# ML estimates for materials that may not exist (not first-principles results)

Calculations on a-Ba2Nd2O5 on single-layer MoS2 with ML-r2SCAN with hybrid band edges (remark: a learned potential made the glass; this method failed a lab check; 4f levels left out) yield a conduction-edge offset (Ba2Nd2O5 relative to MoS2) of 3.16 eV.